formula & space group & case & method & isochoric heat capacity Cv [MJ/(m³ K)] \\
\hline
magnesium hexafluorostannate (MgSnF$_6$) & C2/c, no. 15 & T/K = 300 & ML-DFT-r2SCAN & 2.60 \\
HgS$_2$Zn & Pnma, no. 62 & T/K = 300 & ML-r²SCAN+rVV10 & 1.70 \\
In$_2$O$_7$PdPt & I$\bar{4}$2m, no. 121 & T/K = 300 & ML-DFT-r2SCAN & 2.73 \\
TmSb3O9 & P42/mcm & at 300 K & ML-DFT-r2SCAN & 2.46 \\
magnesium titanium trioxide (MgTiO$_3$) & Cmcm, no. 63 & T/K = 300 & ML-DFT-r2SCAN & 3.15 \\
Ba$_2$La$_2$NiO$_{12}$Se$_2$ & R$\bar{3}$, no. 148 & T/K = 300 & ML-r²SCAN+U & 2.49 \\
MnPbS$_3$Sr & Pnma, no. 62 & T/K = 300 & ML-r²SCAN+rVV10 & 1.62 \\
Cd$_2$Cu$_6$Ge$_3$HgSe$_6$Te$_6$ & R3, no. 146 & T/K = 300 & ML-r²SCAN+rVV10 & 1.57 \\